Surrogate-model predictions

compound & theory & interfacial work of separation [J m-2] \\
\hline
tetragonal CrO2 (101) on D0a TaNi3 (100) & ML-r²SCAN+rVV10 & 3.3 \\